A fitted model's guesses for materials that may not exist:

Compound & Space group & Functional & Resistivity ρ at 300 K [μΩ-cm] \\
\hline
Mg$_6$Ni$_2$In & Immm, orthorhombic & ML-DFT-r2SCAN & 20.5 \\
Rh$_5$Se$_4$ & P2$_1$/c, monoclinic & ML-DFT-PBEsol & 56 \\